crystal  theory  estimated first layer's gap [eV]
In0.5Ga0.5As0.375P0.625/Al0.0625Ga0.9375As0.75Sb0.25, coherently strained to (001)-oriented GaAs  ML-HSE06 + SOC  1.45
Si1−xGex (x = 0.25)/Si0.1875Ge0.6875Sn0.125, coherently strained to (001)-oriented Si0.34375Ge0.65625  ML-HSE06 + SOC  0.77
InxGa1−xP (x = 0.5)/Hg0.1875Zn0.5625Cd0.125Mg0.125Se, coherently strained to (001)-oriented InP  ML-HSE06 + SOC  1.40
In0.4375Al0.5625As/Al0.6875Ga0.3125As0.8125Sb0.1875 on GaAs(001)  ML-HSE06 + SOC  1.64
In0.375Ga0.625As0.5Sb0.5/InAs on GaSb(001)  ML-HSE06 + SOC  0.270
Al0.875Ga0.125As0.6875Sb0.3125/In0.25Ga0.75As0.875Sb0.125, coherently strained to (001)-oriented Al0.3125Ga0.6875P  ML-HSE06 + SOC  0.90
InAs0.0625P0.9375/In0.25Al0.75As0.5625Sb0.4375 on In0.75Al0.25As(001)  ML-HSE06 + SOC  1.16
In0.125Al0.875As/Si0.5Ge0.5 on Si(110)  ML-HSE06 + SOC  1.00
InAs1−xPx (x = 0.875)/Zn0.0625Mg0.9375S0.8125Se0.1875, coherently strained to (001)-oriented GaAs  ML-HSE06 + SOC  1.26
Hg0.25Zn0.75S0.5Te0.5/ZnxCd1−xSe (x = 0.875), coherently strained to (001)-oriented GaAs  ML-HSE06 + SOC  1.36
In0.6875Ga0.3125As0.1875P0.8125/Cd0.375Mg0.625S0.125Se0.6875Te0.1875 on GaAs(001)  ML-HSE06 + SOC  1.43
MgS/GaAs1−xPx (x = 0.625), coherently strained to (001)-oriented AlAs  ML-HSE06 + SOC  4.48
InxGa1−xAs (x = 0.375)/In0.375Ga0.625As0.3125P0.6875, coherently strained to (110)-oriented InP  ML-HSE06 + SOC  0.57
Al0.9375Ga0.0625As/GaAs0.125P0.875 on In0.25Al0.75As(001)  ML-HSE06 + SOC  1.83
In0.125Al0.8125Ga0.0625N/CdxZn1−xO (x = 0.25), coherently strained to (0001)-oriented In0.125Ga0.875N  ML-HSE06 + SOC  3.87
Hg0.5625Zn0.3125Mg0.125Se/In0.0625Al0.9375As on InP(001)  ML-HSE06 + SOC  0.77
In0.625Al0.125Ga0.25P/Al0.75Ga0.25As0.375Sb0.625 on In0.125Al0.875As(001)  ML-HSE06 + SOC  1.89
Zn0.875Mg0.125S0.25Te0.75/InAs1−xPx (x = 0.6875), coherently strained to (001)-oriented InP  ML-HSE06 + SOC  1.85
InxGa1−xAs (x = 0.375)/GaP, coherently strained to (110)-oriented GaAs  ML-HSE06 + SOC  0.83
Al0.375Ga0.625As0.6875P0.3125/ZnS0.625Te0.375 on Ge(110)  ML-HSE06 + SOC  1.93
Mg0.3125Zn0.6875O/Al0.25Ga0.75N on Al0.0625Ga0.9375N(0001)  ML-HSE06 + SOC  3.23
In0.8125Al0.1875As/In0.25Al0.75As0.25Sb0.75 on GaAs(001)  ML-HSE06 + SOC  0.78
InxGa1−xAs (x = 0.4375)/GaAs, coherently strained to (001)-oriented InP  ML-HSE06 + SOC  0.63
GaAs/AlxGa1−xP (x = 0.3125), coherently strained to (001)-oriented GaAs  ML-HSE06 + SOC  1.30